These calculated values have been blurred a little, so none is exact

Calculations on the Mg_Hf-La_Hf complex in m-hafnium(IV) oxide with approximate DFT-HSE06 (remark: the host may rearrange around La_Hf–Mg_Hf(-1)) yield a binding energy Eb ((La_Hf–Mg_Hf)[-] from La_Hf[-] + Mg_Hf[0], energy cost of separating the pair) of 0.76 eV.